Output of a DFT surrogate for materials that may not exist (not first-principles results)

melt-quenched amorphous Te55Ge29Se10As6 was studied in ML-r²SCAN+D3 (remark: a learned potential made the glass), where its formation energy equals 0.04 eV/atom.

Within ML-r2SCAN, the 6H-SiC(0001)/Sn interface is found to have an interface energy of 1.60 J/m².

C1 La1 N2 O2 Y1 in P3m1, No. 156 was studied in ML-r2SCAN, where its static dielectric constant equals 12.3.

Within ML-r2SCAN, melt-quenched amorphous Te62Si24Ge14 (remark: a learned potential made the glass) is found to have a static dielectric constant of 13.6.

Within ML-r2SCAN, melt-quenched amorphous Ge37Se27Te19As17 (remark: a learned potential made the glass) is found to have a static dielectric constant of 18.2.

Within ML-r2SCAN, the (010) surface of Er2NiS in Cmcm is found to have a surface energy of 0.67 J/m².

the junction between InAlP (93.75% In) and In0.875Al0.125As0.5P0.5 grown on InP(110) was studied in ML-HSE06 with spin–orbit coupling (remark: this method failed a lab check), where its electron barrier from the first layer into the second equals -0.10 eV.

Ni2ZrO4 in Fd-3m was studied in ML-r²SCAN+U, where its shear modulus equals 51 GPa.

Al4C3(0001) (R-3m) deposited on BaMg2P2(0001) (P-3m1) was studied in ML-r²SCAN+rVV10 (remark: this method failed a lab check), where its work of separation equals 0.89 J/m².

Within ML-r²SCAN+rVV10, amorphous Al59Hf31Nb10 oxide (remark: a learned potential made the glass) is found to have a Young's modulus of 148 GPa.

the AlN(000-1)/PtAl2 interface was studied in ML-r²SCAN with HSE06 band edges (remark: this method failed a lab check), where its electron barrier equals 2.47 eV.

Within ML-r2SCAN, Be1 Ga2 N4 Si1 in I-4, No. 82 is found to have a shear modulus of 147 GPa.

Within ML-r²SCAN+U and HSE06, Co13 Cu5 O24 in I-4m2, No. 119 is found to have a static dielectric constant of 10.4.

Within ML-r²SCAN+rVV10, Ga5 In7 S18 in Cm, No. 8 is found to have an electron effective mass of 0.251 electron masses.

melt-quenched amorphous B2O3-SrO-SiO2 (32.1 mol% SiO2 and 28.2 mol% B2O3, balance SrO) was studied in ML-r2SCAN (remark: a learned potential made the glass), where its static dielectric constant equals 7.16.

Within ML-r²SCAN on a learned potential's paths, diffusion of interstitial Sn in Sn1 Zr1 in Pnma, No. 62 (path: the easiest) is found to have a migration barrier of 0.46 eV.

Within ML-r2SCAN, Bi1 In1 Li2 S4 in P2/c, No. 13 is found to have an estimated band gap of 1.55 eV.

Within ML-r²SCAN+rVV10, Co1 Ga2 O6 Pt1 in Pbam, No. 55 is found to have a hole mass of 5.2 m_e.

Hg1 Ir4 Se17 Sn5 in I41/a, No. 88 was studied in ML-r²SCAN+rVV10, where its electron effective mass equals 0.37 electron masses.

The (211) surface of Ir3 Ni1 in Pm-3m, No. 221 was studied in ML-r2SCAN, where its work function equals 5.12 eV.

Within ML-r2SCAN, the (013) surface of Ca7 Os15 Si14 Ta3 in Amm2, No. 38 is found to have a work function of 3.99 eV.

La2(C2HO4)2(C2O4)·2H2O in P21/c, No. 14 was studied in ML-HSE06, where its estimated band gap equals 5.27 eV.

amorphous Si69Al31 oxynitride with 5% N was studied in ML-r²SCAN+rVV10 (remark: a learned potential made the glass), where its density equals 2.44 g/cm³.

The (001) surface of Ge2 La1 Rh4 in Pnma, No. 62 was studied in ML-r2SCAN, where its work function equals 3.77 eV.

Ru(0001)/SiO2(110) (rutile structure) was studied in ML-r²SCAN+rVV10 with HSE06 band edges, where its electron barrier equals 3.80 eV.

Within ML-HSE06, Ge1 Rh3 Sn2 in P-6, No. 174 is found to have an estimated band gap of 0.00 eV.

Within ML-r²SCAN+U, potassium hexafluorouranate(IV) in P-1, No. 2 is found to have an electron effective mass of 30 electron masses.

Within ML-r2SCAN, Bi3Ta deposited on amorphous SiO2 (remark: a learned potential made the glass) is found to have a unrelaxed work of separation of 0.04 J/m².

Within ML-r2SCAN, amorphous Co71Zn13W16 (remark: a learned potential made the glass) is found to have a formation energy of 0.20 eV/atom.

lithium barium orthosilicate in P21/c, No. 14 was studied in ML-r2SCAN (remark: without LO-TO splitting), where its highest zone-center phonon equals 954 cm⁻¹.

Within ML-HSE06, At1 Cl5 Fr2 Nb1 in I4mm, No. 107 is found to have an estimated band gap of 1.50 eV.

CaCu2GaF8 in C2/m was studied in ML-HSE06, where its estimated band gap equals 0.00 eV.